# Surrogate-model predictions (not simulated directly)

Calculations on Ca₃GeSe₂S₂ (space group No. 4) with ML-r2SCAN+rVV10 yield a hole effective mass of 0.60 m_0.
With ML-r2SCAN+rVV10, we obtain for CsNaLiAs (space group No. 14) a modulus of elasticity in shear of 9.9 GPa.